Machine-learning estimates, not calculations

Task: estimate the surrogate HSE06 result for a complex of Si substituting for Al and Fe at a site normally held by Al at nearest-neighbour separation in α-Al2O3 (remark: shallow levels aren't counted).
Answer: +2/+1 level relative to the VBM 0.69 eV

Q: What does ML-estimated r2SCAN give for interstitial Ag diffusion in LaAlO3 (space group R-3c) (rhombohedral, charge 0)?
A: The rate-limiting migration barrier is 1.21 eV.

Q: What does ML-HSE06 give for the As_Ga-Si_O pair in β-Ga2O3 (space group C2/m) (remark: shallow levels aren't counted)?
A: The CBM-referenced depth of ε(+4/+2) is 2.45 eV.

Q: What does estimated HSE06 give for the I_O-Cu_i complex in polar orthorhombic HfO2 (remark: shallow levels aren't counted)?
A: The +5/+3 level, VBM-referenced is 0.6 eV.

Task: estimate the ML-HSE06 result for Re at a site normally held by Hf and an extra Mn atom between lattice sites side by side in HfZrO4 (space group Pc) (an ordered alloy).
Answer: energy lowering upon pairing, Re_Hf(-2) + Mn_i(-1) → Re_Hf–Mn_i(-3) 0.9 eV

Task: estimate the surrogate HSE06 result for a complex of an interstitial Na atom and a single Si vacancy at nearest-neighbour separation in silicon.
Answer: complex binding energy for total charge -1 1.32 eV

Q: What does ML-estimated HSE06 give for a nearest-neighbor pair of F in place of one C atom and Cl in place of one C atom in 4H-SiC (space group P63mc) (remark: shallow levels aren't counted)?
A: The position of the +3/+2 level above the VBM is 1.5 eV.

Q: What does ML-predicted HSE06 give for the F_i-N_i complex in fluorite CaF2 (remark: shallow levels aren't counted)?
A: The ε(+2/+1) above the valence band maximum is 1.75 eV.